ML-r2SCAN+rVV10 predicts that Pb(111) on V2C(111) (ζ-Fe2N structure) has a metal–substrate distance of 1.59 angstrom.
ML-r²SCAN gives MgB$_{4}$Pt$_{2}$Rh$_{2}$O [P2$_{1}$] an imaginary part of the dielectric constant due to interband transitions at 0.75 eV of 20.6.